Properties predicted by machine learning for known or invented materials

We ran ML-r2SCAN on La2YCoSn (space group P4/mmm) and found that its ε″ (interband, 1.25 eV) is 22.1. We ran ML-r2SCAN on Al1 Au3 N6 Sr4 Zn8 (space group Cm, No. 8) and found that its ε″ (interband, 1.25 eV) is 10.1. We ran ML-r2SCAN on As3 Pt4 Sr2 (space group I-4m2, No. 119) and found that its ε″ (interband, 1.25 eV) is 19.6. When Ba1 In1 Pt4 (space group F-43m, No. 216) is calculated with ML-r2SCAN, the ε″ (interband, 1.25 eV) is 29.7.